Estimates for ideal, clean interfaces

At the estimated r2SCAN+rVV10 level, CoAl(110)/TaN(10−11) (ε-TaN structure) (remark: this method has passed no lab check, and failed one on pairs that react) shows a work of separation of 3.18 J/m^2.